Estimates for ideal, clean interfaces

Calculations on a MoC(11$\bar{2}$0)/hexagonal ZnS(0001)A [4H polytype] junction with ML-estimated r²SCAN+rVV10 (remark: this method failed a lab check: work of separation) yield a work of separation of 1.33 J/m².
With ML-estimated r²SCAN+rVV10, we obtain for a Ni$_3$P(110)/NbIr(110) junction a work of separation of 4.02 J/m².
Calculations on a CrN(100)/AlAs(110) junction with ML-estimated r²SCAN+rVV10 yield a work of separation of 0.96 J/m².
With ML-estimated r²SCAN+rVV10, we obtain for a Hf(10$\bar{1}$0)/rhombohedral InSe(0001) junction (remark: this method failed a lab check: work of separation) a work of separation of 2.29 J/m².
Calculations on an YZn(111)/ZrNi$_3$(10$\bar{1}$0) junction with ML-estimated r²SCAN+rVV10 yield a work of separation of 3.49 J/m².
With ML-estimated r²SCAN+rVV10, we obtain for a Cd(0001)/t-ZrO$_2$(001) junction (remark: this method failed a lab check: work of separation) a work of separation of 0.55 J/m².
Calculations on a ZrN(100)/Ge(110) junction with ML-estimated r²SCAN+rVV10 (remark: this method failed a lab check: work of separation) yield a work of separation of 1.9 J/m².
Calculations on P-3m1 Co2AlSi2(0001) on I4/mcm CsN3(100) with ML-estimated r²SCAN+rVV10 (remark: this method failed a lab check: work of separation) yield a work of separation of 0.51 J/m².
With ML-estimated r²SCAN+rVV10, we obtain for a ScGe(111)/IrO$_2$(110) junction a work of separation of 3.43 J/m².
With ML-estimated r²SCAN+rVV10, we obtain for a HoRh(100)/rhombohedral BaTiO$_3$(11$\bar{2}$0) junction (remark: this method failed a lab check: work of separation) a work of separation of 2.13 J/m².
With ML-estimated r²SCAN+rVV10, we obtain for Pm-3m TbMg(100) on P42/n Hf3Ge(100) a work of separation of 2.96 J/m².
Calculations on a La$_2$BiO$_2$(101)/Re(10$\bar{1}$1) junction with ML-estimated r²SCAN+rVV10 yield a work of separation of 2.22 J/m².